Surrogate-model predictions

Within ML-estimated HSE06, Be on Si's site next to interstitial Cr in β-Si3N4 (remark: shallow levels aren't counted) is found to have a transition level below conduction band (0/-1) of 2.94 eV. The As_O-C_O complex in MgO (Fm-3m) was studied in ML-HSE06 (remark: shallow levels aren't counted), where its transition level above valence band (-2/-3) equals 4.95 eV. C on the O sublattice as a nearest neighbour of As on the Ga sublattice in beta-Ga2O3 was studied in estimated HSE06, where its binding energy (positive if they attract) (As_Ga(0) + C_O(0) → As_Ga–C_O(0)) equals 1.74 eV. Within ML-estimated r2SCAN, Mn on interstitial sites in charge state +3 in rutile TiO2 is found to have an activation energy for migration of 1.08 eV.